# A fitted model's guesses for real and hypothetical materials (not calculations)

ZnV2O6 (C2/m) | ML-r2SCAN | high-frequency dielectric constant ε∞ (r2SCAN) 5.38
LiGaHfO4 (Pc) | ML-r2SCAN | high-frequency dielectric constant ε∞ 3.74